Estimates for ideal, clean interfaces

hexagonal MoS2 (0001) deposited on ZnSnAs2 (110) | surrogate r2SCAN+rVV10 | W_sep: 0.24 J m-2
LaPd3 (100) deposited on VN (100) | surrogate r2SCAN+rVV10 | W_sep: 2.39 J m-2
Ta2B (101) deposited on Zn (0001) | surrogate r2SCAN+rVV10 | W_sep: 3.19 J m-2
Pd4S (100) deposited on MnPd (101) | surrogate r2SCAN+rVV10 | W_sep: 3.34 J m-2
P63/mcm Nb5N6(0001) on Fm-3m BaF2(111) | surrogate r2SCAN+rVV10 (remark: this method failed a lab check: work of separation) | W_sep: 1.02 J m-2
HgCdTe2 (100) [zincblende (110)] deposited on SrTiO3 (110) | surrogate r2SCAN+rVV10 | W_sep: 0.41 J m-2
SrTl (111) deposited on ThRh3 (100) | surrogate r2SCAN+rVV10 | W_sep: 2.99 J m-2
In (101) deposited on LaVO4 (010) | surrogate r2SCAN+rVV10 (remark: this method failed a lab check: work of separation) | W_sep: 0.42 J m-2
P-43m Cu3VS4(110) on Fd-3m La2Hf2O7(110) | surrogate r2SCAN+rVV10 | W_sep: 0.77 J m-2
α-W (111) deposited on Ag3Sn (100) | surrogate r2SCAN+rVV10 | W_sep: 3.07 J m-2
RhTe (10-10) deposited on PtGe (101) | surrogate r2SCAN+rVV10 | W_sep: 1.45 J m-2
Zr2Se (010) deposited on MgB2 (10-10) | surrogate r2SCAN+rVV10 | W_sep: 4.84 J m-2